crystal, symmetry, case, theory, remark, result
Ta₂Se on a β-Ga₂O₃(100) substrate, -, -, ML-r²SCAN with HSE06 band edges, this method failed a lab check, n-type SBH 0.34 eV
Al, No. 225, sulfur dissolved at low concentration, ML-r2SCAN, -, enthalpy of dissolution of the solute from its elemental form 0.82 eV
Mg₃Mo deposited on a-HfO₂, -, -, ML-r2SCAN, a learned potential made the glass; this method failed a lab check, eWF 3.30 eV
sodium titanium vanadium oxide (Na₃TiV₃O₈), No. 12, 300 K, ML-r²SCAN+U, -, lattice contribution to thermal conductivity in the isotopically pure limit 7.6 W/m-K
scandium molybdenum silicide (ScMoSi), No. 62, (210)-oriented surface, ML-r2SCAN, -, work function φ 4.22 eV
a-Sr₂₉.₈Si₁₂.₃Mg₁.₈O₅₆.₁, -, -, ML-r2SCAN, a learned potential made the glass, formation energy -3.13 eV/atom
Y₅Si₄Al(102) slab, No. 123, -, ML-r2SCAN, -, surface energy σ 1.13 J/m^2
Ag₂SiSe₃, No. 9, V_Ag defect, ML-HSE06, further charges may be stable, acceptor ionization energy (0/−) 0.08 eV
manganese gallium selenide (MnGaSe₃), No. 62, (210)-oriented surface, an ML model of the study of adsorption in HSE06 (starting from r²SCAN's structures), -, hybrid-DFT (HSE06) adsorption energy for *Cl 0.06 eV
intermetallic TaCu₃, No. 221, -, ML-r2SCAN, -, direction-averaged coefficient of linear thermal expansion (CLTE) at 300 K 10.8 ppm/°C
hexagonal MoS₂(0001)/tetragonal BaTiO₃(110) junction, -, -, ML-r²SCAN+rVV10 with HSE06 band edges, -, VBO (film relative to the substrate) 1.40 eV
C₄H₁₄S₁₂O₂, No. 14, -, ML-r²SCAN+rVV10, -, electron effective mass 3.2 mₑ
Ag2InGaTe4, I-4, Sn on In's site, ML-HSE06, further charges may be stable, (+/0) defect level above the top of the valence band 0.89 eV
YTiGa2, Cmcm, -, ML-r2SCAN, -, shear modulus of elasticity 58 GPa
a-Al₃₇.₅Ba₉.₄B₂.₅O₁₃.₇N₃₇, -, -, ML-r²SCAN+rVV10, a learned potential made the glass, formation energy -1.79 eV/atom
hexagonal WSe₂(0001) contacted by monoclinic Ni₃Sn₄(201̄), -, -, ML-r²SCAN+rVV10 with HSE06 band edges, this method failed a lab check, n-type SBH 0.55 eV
intermetallic RuRh₂, No. 139, -, ML-r2SCAN, -, predicted band-gap energy 0.00 eV
a-Si₂₉.₄Al₁₃.₈O₁₁.₄N₄₅.₄, -, -, ML-r2SCAN, a learned potential made the glass, static dielectric constant 8.8
Zr₇Ni₃ metallic glass, -, -, ML-r2SCAN, a learned potential made the glass; the modulus is about 15% above a fully relaxed glass's, modulus of elasticity 72 GPa
gamma-MnP₄, -, Se_P defect, ML-r²SCAN with HSE06 band edges, further charges may be stable, (+/0) defect level above the top of the valence band 1.20 eV
MgRhO(PO₄), No. 14, (010)-oriented surface, ML-r2SCAN, -, surface energy σ 1.36 J/m^2
a-GeSbTeS (atomic ratio Ge:Sb:Te:S = 35:10:46:9), -, -, ML-r²SCAN+D3, a learned potential made the glass, formation energy 0.00 eV/atom
FeNbO3, C2/m, interstitial Fe, ML-DD-RSH-CAM, further charges may be stable, (+/0) defect level above the top of the valence band 2.01 eV
monolayer WSi2N4 on AuIn2(111), -, -, ML-r²SCAN+rVV10 with HSE06 band edges, this method failed a lab check, n-type SBH 0.87 eV